Properties predicted by machine learning (not simulated directly)

ML-r2SCAN+rVV10 with HSE06 band edges gives Al on Si's site in Ag2CdSiTe2Se2 [C2] (remark: further charges may be stable) a (0/-1) level relative to the valence band maximum of 0.1 eV.

ML-DD-RSH-CAM gives an interstitial H atom in orthorhombic Rb2PtC4N4 [#74] (remark: further charges may be stable) a (0/-1) level relative to the valence band maximum of 4.7 eV.

ML-r2SCAN with HSE06 band edges gives K vacancy in KMgPO4 [Pna21] (remark: further charges may be stable) a (0/-1) level relative to the valence band maximum of 1.6 eV.

ML-HSE06 predicts that Mg on Ga's site in GaAlN2 [I-42d] (remark: further charges may be stable) has a (0/-1) level relative to the valence band maximum of 0.6 eV.

ML-HSE06 gives Ag vacancy in Ag10SbRhS8 [C2] (remark: further charges may be stable) a (0/-1) level relative to the valence band maximum of 0.1 eV.

ML-r2SCAN with HSE06 band edges gives Co on the Ga site in monoclinic Al2GaCo3Se6 [#5] (remark: further charges may be stable) a (0/-1) level relative to the valence band maximum of 0.8 eV.

ML-r2SCAN with HSE06 band edges gives Si on the Sb site in orthorhombic MgSiSb2 [#33] (remark: further charges may be stable) a (0/-1) level relative to the valence band maximum of 0.2 eV.

ML-HSE06 predicts that a Te-on-As substitution in triclinic Cu6As4S9 [#1] (remark: further charges may be stable) has a (0/-1) level relative to the valence band maximum of 0.5 eV.

ML-HSE06 predicts that a vacancy on the Mo sublattice in orthorhombic Fe2MoO12 [#60] (remark: further charges may be stable) has a (0/-1) level relative to the valence band maximum of 1.7 eV.

ML-r2SCAN with HSE06 band edges gives Ge on the Zn site in cubic Zn3GeS4 [#215] (remark: further charges may be stable) a (0/-1) level relative to the valence band maximum of 1.6 eV.

ML-r2SCAN with HSE06 band edges predicts that a F-on-O substitution in trigonal SrGeTeO6 [#149] (remark: further charges may be stable) has a (0/-1) level relative to the valence band maximum of 3.9 eV.

ML-r2SCAN with HSE06 band edges predicts that W on the Pt site in triclinic WPb3Pt3Mo2O15F6 [#2] (remark: further charges may be stable) has a (0/-1) level relative to the valence band maximum of 2.5 eV.